Output of a DFT surrogate for real and hypothetical materials (not calculations).

We ran ML-r²SCAN on NiMo2 (Fm-3m) and found that its DOS at EF is 0.8 per eV per atom.